compound	symmetry	method	estimated band gap [eV]
BaCaF₆	No. 148	ML-hybrid DFT (HSE06)	3.30